Compound & Symmetry & Case & Theory & Result \\
\hline
Ti$_{16}$Cd$_4$GaCu$_3$ (001) surface & No. 38 & - & an ML model of the study of adsorption in HSE06 (starting from r2SCAN's structures) & E$_{ads}$(O) from HSE06 -3.08 eV \\
ZrWSi (111) surface & No. 25 & - & ML-RPBE & RPBE E$_{ad}$(CO) -2.24 eV \\
Hf$_{12}$CoGa$_3$ (001) surface & No. 47 & - & ML-RPBE & DFT-RPBE adsorption energy E$_{ads}$ of H -0.93 eV \\
Y$_3$Ta$_5$O$_{12}$ (100) surface & No. 230 & - & ML-RPBE & DFT-RPBE adsorption energy E$_{ads}$ of H -0.91 eV \\
Nb$_2$Te$_{10}$MoIr$_2$ (110) surface & No. 216 & - & ML-RPBE & DFT-RPBE adsorption energy E$_{ads}$ of O 0.18 eV \\
Ir3Bi2P & P4132 & (110) surface & an ML model of the study of adsorption in HSE06 (starting from r2SCAN's structures) & E$_{ads}$(O) from HSE06 0.83 eV \\
CrPa$_4$O$_{10}$ (012) surface & No. 18 & - & an ML model of the study of adsorption in HSE06 (starting from r2SCAN's structures) & E$_{ads}$(F) from HSE06 -2.21 eV \\
LaNi$_4$Pd$_8$ (114) surface & No. 139 & - & an ML model of the study of adsorption in HSE06 (starting from r2SCAN's structures) & E$_{ads}$(H) from HSE06 -0.74 eV \\
TaCa$_2$ (100) surface & No. 25 & - & ML-DFT-r2SCAN & H adsorption energy (r2SCAN) -0.87 eV \\
Fr$_4$Mn$_3$Cl$_{10}$ (001) surface & No. 139 & - & an ML model of the study of adsorption in HSE06+D4 (starting from r2SCAN's structures) & E$_{ads}$ of CO (HSE06+D4) -0.17 eV \\
Fe2Au5As3 & Pmn21 & (120) surface & an ML model of the study of adsorption in HSE06 (starting from r2SCAN's structures) & ΔE$_{ads}$(OH) at the HSE06 level 0.04 eV \\
Ti$_4$GaN$_2$ (110) surface & No. 63 & - & an ML model of the study of adsorption in HSE06+D4 (starting from r2SCAN's structures) & N adsorption energy (HSE06+D4) -2.46 eV \\